Cu₃Mg₂Nd₂Si₄Sb₄ (P3m1) / ML-r2SCAN / formation energy: -0.4 eV/atom
Mn₄CaO₅ (C2/m) / ML-r2SCAN / formation energy: -2.2 eV/atom
In₅Ir₂Hf₄ (P2/m) / ML-r2SCAN / formation energy: -0.6 eV/atom
KNbO2 (P63/mmc) / ML-r2SCAN / formation energy: -2.4 eV/atom
Sc3Ti3Ni3AgBi2 (P312) / ML-r2SCAN / formation energy: -0.4 eV/atom
CdFe2Te4 (Pmn21) / ML-r2SCAN / formation energy: -0.2 eV/atom
Ba2Rh2Cu (Immm) / ML-r2SCAN / formation energy: -0.1 eV/atom
TiBaCs₂Se₅ (P2₁2₁2₁) / ML-rev-vdW-DF2 / formation energy: -1.4 eV/atom
Mo3MnCo2C (Fd-3m) / ML-r2SCAN / formation energy: 0.0 eV/atom
Zr5Co2Bi (I4/mcm) / ML-r2SCAN / formation energy: -0.3 eV/atom
Mn2IrPt (Cmmm) / ML-PBEsol / formation energy: -0.2 eV/atom
V2Ta21N6 (Fm-3m) / ML-r2SCAN / formation energy: -0.7 eV/atom
Na4B9S9 (P-1) / ML-r2SCAN / formation energy: -0.8 eV/atom
Bi₄Be₃Sc₄P₆ (P2₁2₁2) / ML-r2SCAN+rVV10 / formation energy: -0.8 eV/atom
Ca4CuInO (Cmcm) / ML-r2SCAN / formation energy: -1.0 eV/atom
In₂TlMg₃Ca₃Si₃SbAs₂ (P31m) / ML-r2SCAN / formation energy: -0.6 eV/atom